Estimates, from a fitted model

compound | ML-estimated static dielectric constant
SOF₂ (thionyl fluoride) | 3.7
TmScO₃ (thulium scandium oxide) | 23
NaGa0.06Al0.94Si2O6 | 8
Be1 Nb3 O19 Sm3 Ti3 | 33
Pt2O(PO4)2 | 6.2
N1 Rb1 S1 Zr1 | 22
Cu1 O9 Si3 Zr1 (P6̄c2) | 7.1
NaTbSe₂ (sodium terbium selenide) | 13
TaCr₂O₅ (tantalum chromium oxide) | 15
Ho₂Be₂Si₀.₄Ge₀.₆O₇ | 11
Ba₇Sc₆Ga₂O₁₉ (barium scandium gallium oxide) | 19
Ba₄ScTl₃O₁₀ (barium scandium thallium oxide) | 20
GdZrTaO6 | 29
Ca3Nb2ZnO9 | 35
Na₇Ag₂Sb₃ (sodium silver antimonide) | 13
Ca₄La₀.₀₈Nd₀.₉₂B₃O₁₀ | 11
Mg1 O4 Te1 (P2/c) | 10
K2NaSr2H5C4O14 | 7.0
LaTa3Cd3Se12 | 28
N2 O1 Zr2 | 24
Gd3B5Te12 | 16
Ca4LaBi3O10 | 25
HoLa₄Fe₃O₁₂ (holmium lanthanum iron oxide) | 31
As3 Ga2 H12 N3 O12 | 6.3